1. Rb2MoO4 (R-3), (21-31) surface plane: ML-r2SCAN E_vac − E_VBM 5.88 eV
2. MgGa2Hg3Se6 (Pmn21), (110) surface: ML-r2SCAN+rVV10 E_vac − E_VBM 5.71 eV
3. ordered Y2Mg1.5Zn1.5Se3O3 (R3m), (11-20) surface plane: ML-r2SCAN E_vac − E_VBM 4.90 eV
4. Sr3Ga2Sb4 (C2/c), (10-1) surface plane: ML-r2SCAN+rVV10 E_vac − E_VBM 3.86 eV